Machine-learning estimates, not calculations

Formula & Space group & System & Theory & Long-range migration barrier [eV] \\
\hline
WSe2 & P63/mmc & Ru_int in charge state +2, bulk 2H & surrogate HSE06 & 1.58 \\